Output of a DFT surrogate for possibly hypothetical materials (not simulated directly)

Within ML-r2SCAN meta-GGA, a-(SnO2)0.651(Ga2O3)0.095(In2O3)0.089(ZnO)0.166 (remark: a learned potential made the glass) is found to have an ε(0) of 14.5.
Within ML-HSE06 hybrid DFT, a-La0.67Si0.28Ta0.05O0.93N0.5 (remark: a learned potential made the glass) is found to have a predicted energy gap including band tails of 3.70 eV.
A neutral N vacancy in ZrMoN2 [Cmcm] (N-rich) was studied in ML-r2SCAN meta-GGA, where its defect formation energy equals 2.19 eV.
Within ML-r2SCAN meta-GGA, amorphous SiO2/HfO2 with an oxide layer of 50% Ag and 50% Tl (remark: a learned potential made the glass; this method failed a lab check; the HfO2 is largely crystalline) is found to have a gate threshold voltage shift of -1.009 V.
Within ML-RPBE, the (331) surface of Pd8Ir7In3 [Cmmm] is found to have an E_ads(H) from RPBE of -0.44 eV.
LaAu3C3 [P2/m] was studied in ML-r2SCAN meta-GGA, where its predicted band gap equals 0.00 eV.
the AgZnGaTe3 (112) surface [Cm] was studied in ML-r²SCAN+rVV10, where its surface formation energy equals 0.43 J m⁻².
Within ML-r2SCAN meta-GGA, La3Co2Sn7 [Cmmm] is found to have an E_form of -0.53 eV atom⁻¹.
Y3Zr on amorphous HfSiO4 was studied in ML-r2SCAN meta-GGA (remark: a learned potential made the glass), where its rigid work of separation equals 3.27 J m⁻².
Within ML-r²SCAN+rVV10, Ca2LaAl3Sn2O12 [I41/acd] is found to have an effective mass of holes of 4.1 m₀.
Within ML-r2SCAN meta-GGA, AlGaN2(0001) with a Ti2AlN overlayer is found to have an interfacial energy per unit area (γ_int) of -2.01 J m⁻².
Ti3Au on top of amorphous ZrO2 was studied in ML-r2SCAN meta-GGA (remark: a learned potential made the glass), where its rigid work of separation equals 3.84 J m⁻².
K3Ba4Dy3Se7S3 [R-3m] was studied in ML-r²SCAN+rVV10 (remark: 4f levels left out), where its predicted band gap equals 2.02 eV.
Within ML-HSE06 hybrid DFT, Sr4Zn3Te3As3 [I41/amd] is found to have a predicted band gap of 0.00 eV.
Within ML-DD-r²SCANH with spin-orbit coupling, Ca(OH)2 [P-3m1] is found to have a predicted band gap of 8.41 eV.
Substitutional Mg on the Ga site in Cu3Ga3Te4Se2 [C2] was studied in ML-HSE06 hybrid DFT (remark: further charges may be stable), where its (−/0) level relative to the valence band maximum equals 0.03 eV.
the Cs2Sn2Te3 (010) surface [Iba2] was studied in ML-r²SCAN+rVV10, where its surface formation energy equals 0.21 J m⁻².
PtSn4 on c-BN(110) was studied in ML-r²SCAN with HSE06 band edges (remark: this method failed a lab check), where its n-type Schottky barrier equals 2.28 eV.
Within ML-HSE06 with spin-orbit coupling, CaBeP2 [Pnma] is found to have a predicted band gap of 0.27 eV.
Within ML-r²SCAN with hybrid band edges, an amorphous In2Ti2O7/GaN gate stack (remark: a learned potential made the glass; this method failed a lab check) is found to have a band offset CBM(insulator) − CBM(semiconductor) of 0.14 eV.
Within ML-r2SCAN meta-GGA, a neutral Hg vacancy in Cs2HgO2 [I4/mmm] (Hg-rich) is found to have a defect formation energy of 2.38 eV.
The (110) surface of Ca3SnO [Pm-3m] was studied in an ML model of the study of adsorption in HSE06+D4 (starting from r²SCAN's structures), where its hydrogen adsorption energy E_ads at the HSE06-D4 level equals -0.33 eV.
Within ML-HSE06 hybrid DFT, C4H6CdBrN3O3S [P-1] is found to have a predicted band gap of 4.35 eV.
Sb2S5 [C2/c] was studied in ML-r2SCAN meta-GGA, where its optical dielectric constant calculated with r2SCAN equals 8.8.
FrBe3H8Rh [P6_3/mmc] was studied in ML-HSE06 hybrid DFT, where its predicted band gap equals 1.76 eV.
Within an ML model of a dielectric-dependent hybrid + SOC, the interface of PbTiO3 with Ba0.5Ca0.5SnO3, coherently strained to (001)-oriented PbSnO3 (remark: this method failed a lab check) is found to have a band offset CBM(second layer) − CBM(first layer) of -0.15 eV.
Within ML-r²SCAN and r²SCAN+rVV10, CsAgBr2 [Cmcm] is found to have a static dielectric constant κ of 7.3.
LiMg3BiTe2 [Pmn2_1] was studied in ML-r²SCAN+rVV10, where its effective mass of holes equals 0.65 m₀.
C11H6ClN4O3Re [P-1] was studied in ML-r²SCAN+rVV10, where its bulk modulus B0 equals 13.8 GPa.
Within ML-r²SCAN+rVV10 with HSE06 band edges, substitutional Ga on the Ge site in ordered CdGe0.5Si0.5As2 [I-4] (remark: further charges may be stable) is found to have a (−/0) level relative to the valence band maximum of 0.00 eV.
Within an ML model of the study of adsorption in HSE06 (starting from r²SCAN's structures), the (20-23) surface of Cd(SH)Br [P63mc] is found to have a HSE06 adsorption energy of H2O of -0.56 eV.
the MgPd(111)/KNdPo2(10-14) (R-3m) interface was studied in ML-r²SCAN+rVV10 with HSE06 band edges (remark: this method failed a lab check; 4f levels left out), where its n-type Schottky barrier equals 0.47 eV.